Neural-network predictions for known or invented materials (not calculations):

Task: estimate the ML-r2SCAN meta-GGA result for Sc2PdTi (No. 123).
Answer: interband ε2 (5 eV) 8.11

Q: What does ML-r2SCAN meta-GGA give for La10AlZn3 (No. 194)?
A: The interband ε2 (5 eV) is 4.54.

Q: What does ML-r2SCAN meta-GGA give for La2Cu4InCd3 (P-4m2)?
A: The interband ε2 (5 eV) is 5.97.

Task: estimate the ML-r2SCAN meta-GGA result for La2ZnSn3 (No. 25).
Answer: interband ε2 (5 eV) 8.04

Task: estimate the ML-r2SCAN meta-GGA result for Ba2Ni4Mn3Ge (No. 115).
Answer: interband ε2 (5 eV) 5.13

Q: What does ML-r2SCAN meta-GGA give for Zr2Ta2FePt (No. 26)?
A: The interband ε2 (5 eV) is 11.5.

Q: What does ML-r2SCAN meta-GGA give for CaMnTaNi2 (No. 119)?
A: The interband ε2 (5 eV) is 7.68.

Q: What does ML-r2SCAN meta-GGA give for Th2Ir2Sn2C (C2/m)?
A: The interband ε2 (5 eV) is 10.7.

Q: What does ML-r2SCAN meta-GGA give for Zr5AlSb3 (No. 193)?
A: The interband ε2 (5 eV) is 12.1.

Q: What does ML-r2SCAN meta-GGA give for Ni4Zn3Ge (No. 139)?
A: The interband ε2 (5 eV) is 9.2.

Q: What does ML-r2SCAN meta-GGA give for AlZn5InCu2Rh2 (No. 42)?
A: The interband ε2 (5 eV) is 8.24.

Task: estimate the ML-r2SCAN meta-GGA result for Zr4AuGeN2 (No. 187).
Answer: interband ε2 (5 eV) 7.08